Throughout this document, values are a machine-learned model's estimates of what the named functional would produce, not calculations or measurements. Some random noise has been added.

Note that the ML-predicted r2SCAN relaxed film-substrate work of separation for the interface between W(110) and Co2Si-type Ni2Si(210) containing a sheet density of 2.4e14 B atoms per cm² (remark: not checked against measurements) is about 3.8 J/m2.
For a system consisting of the Cr(110)-on-Y2SiO5(001) (X2 oxyorthosilicate structure) interface carrying an amount of F equivalent to 0.58 ML (remark: this method failed a lab check: a work of adhesion's change between two substrates), the ML-predicted r2SCAN+rVV10 relaxed interfacial work of separation is 1.21 J/m2.
Checked the ML-predicted r2SCAN interfacial work of separation (both surfaces relaxed, impurity retained by the one that binds it more strongly) for Rh(001) deposited over F at 0.42 monolayer coverage on bixbyite-type In2O3(110) (remark: not checked against measurements) and got 1.2 J/m2.
Checked the ML-predicted r2SCAN+rVV10 relaxed work of separation (impurity left on the energetically preferred surface) for RuAl(110) bonded to W-ended WC(0001) (tungsten carbide structure) with a sheet density of 1.0e15 Si atoms per cm² in between (remark: this method has passed no lab check, and failed one on pairs that react) and got 4.2 J/m2.
This section concerns Al3Sc(111) bonded to TiSi(001) (FeB structure) with Al impurities at 5.7e14 cm⁻² in between (remark: not checked against measurements), whose work of separation after relaxation in ML-predicted r2SCAN is 2.04 J/m2.
The value we adopt for the ML-predicted r2SCAN film-substrate work of separation (including relaxation, with the impurity remaining on the surface where it is more stable) of Sn(100) deposited over H impurities at 1.2e15 cm⁻² on Al-ended 211 MAX-type V2AlC(0001) (remark: not checked against measurements) is 0.27 J/m².
The ML-predicted r2SCAN data give the relaxed film-substrate work of separation for the W(110)/PtSi(111) (MnP structure) junction incorporating F at an areal density of 6.8 nm^-2 (remark: not checked against measurements) as about 0.8 J/m².
For the interface between Pd(111) and MoC(10-10) (tungsten carbide structure) containing 7.3e14 H atoms per square centimetre (remark: not checked against measurements), we find the ML-predicted r2SCAN relaxed adhesion energy (work per area to split the interface, minimized over which surface keeps the impurity) to be about 2.0 J/m².
ML-predicted r2SCAN+rVV10 predicts the work of separation after relaxation for Nb(110) deposited over H at 0.91 monolayer coverage on HfN(110) (rock salt structure) (remark: this method has passed no lab check, and failed one on pairs that react) to be 2.36 J/m2.
The ML-predicted r2SCAN result for the relaxed separation work of Pd(111) deposited over B impurities at 2.6e14 cm⁻² on polar orthorhombic hafnia-type HfO2(210) (remark: not checked against measurements) is 1.0 J/m2.
The film-substrate work of separation (including relaxation, with the impurity remaining on the surface where it is more stable) for Al-ended 211 MAX-type Ti2AlN(0001) coated with Cu3Au(111), with 14.1 atoms of N per square nanometre at the boundary (remark: not checked against measurements), according to ML-predicted r2SCAN, is about 0.3 J/m².
Next is the Sb(0001)/ZrO2-ended cubic perovskite-type BaZrO3(001) interface after the addition of 6.5 atoms of Cl per square nanometre (remark: this method failed a lab check: a work of adhesion's change between two substrates), where ML-predicted r2SCAN+rVV10 puts the relaxed work of separation at about 0.5 J/m².
For the relaxed separation energy per unit area for the Au(111)/NiSi2(110) (fluorite structure) stack with 8.6 atoms/nm² of S between the layers (remark: not checked against measurements), the ML-predicted r2SCAN value is 0.2 J/m².
For PdCoO2(01-12) (delafossite structure) covered first with C impurities at 1.3e15 cm⁻² and then with Fe(110) (remark: this method has passed no lab check, and failed one on pairs that react), we find the ML-predicted r2SCAN+rVV10 work of separation (relaxed, with the impurity staying on whichever surface gives the lower energy) to be about 2.0 J/m2.
